Surrogate-model predictions

With ML-HSE06, we obtain for one Cl atom in place of a host O atom next to substitutional Sb on the Al site in α-Al2O3 (R-3c) a binding energy (positive if they attract) (between neutral defects) of 2.17 eV.

Calculations on a single C vacancy paired with a single P atom replacing Si at nearest-neighbour distance in 4H-SiC (P63mc) with estimated HSE06 yield a stabilization energy of the pair in P_Si(+1) + v_C(+2) → P_Si–v_C(+3) of -0.62 eV.

With surrogate HSE06, we obtain for an extra Li atom between lattice sites adjacent to Nb on the Hf sublattice in monoclinic HfO2 a binding energy when E_F lies at the host's own trapped hole's level of -0.09 eV.